Estimates from a network trained on simulations for possibly hypothetical materials:

C8H6F3NaO2 in C2/c by ML-DFT-HSE06 → predicted least direct gap 4.99 eV
Cs2RbMo3As3O18 in P-1 by ML-r2SCAN + SOC → valence spin splitting 0.00 meV